These calculated values have been blurred a little, so none is exact

formula  symmetry  case  method  remark  result
monoclinic HfO2  P21/c  Ba on Hf's site next to Ba on Hf's site  approximate DFT-HSE06  Ba_Hf–Ba_Hf(-2) has rearranged away from the named sites  (-2/-4) CTL below the CBM 3.76 eV
wurtzite gallium nitride  No. 186  complex formed by P at the N position and Fe at the Ga position  approximate DFT-HSE06  -  (+1/0) CTL below the CBM 2.3 eV
monoclinic zirconia  No. 14  complex formed by N at the O position and F at the O position  approximate DFT-HSE06  F_O–N_O(+6) may not be converged; F_O–N_O(+5) may not be converged  (+6/+5) CTL below the CBM 4.51 eV